Estimates for ideal, clean interfaces

ZrMo2 (110) [Fd-3m] on LuIr2 (110) [Fd-3m]
functional: ML-predicted r²SCAN+rVV10
W_sep: 6.2 J/m2

LaPd3 (110) [Pm-3m] on Nb2Se (001) [C2/m]
functional: ML-predicted r²SCAN+rVV10
W_sep: 1.87 J/m2

BaPd (111) [Cmcm] on TiSe2 (0001) [P-3m1]
functional: ML-predicted r²SCAN+rVV10
W_sep: 1.27 J/m2

NiAl (110) [Pm-3m] on CsPbBr3 (010) [Pnma]
functional: ML-predicted r²SCAN+rVV10
remark: this method failed a lab check: work of separation
W_sep: 0.56 J/m2

Ir2Si (010) [Pnma] on Pt (111) [Fm-3m]
functional: ML-predicted r²SCAN+rVV10
W_sep: 4.13 J/m2

P63/mmc Be(0001) on Fm-3m Pd(111)
functional: ML-predicted r²SCAN+rVV10
W_sep: 4.77 J/m2

Fm-3m Pb(110) on P4/nmm BaZrN2(001)
functional: ML-predicted r²SCAN+rVV10
remark: this method failed a lab check: work of separation
W_sep: 0.69 J/m2

TiN (100) [Fm-3m] on LuN (100) [Fm-3m]
functional: ML-predicted r²SCAN+rVV10
remark: this method failed a lab check: work of separation
W_sep: 1.05 J/m2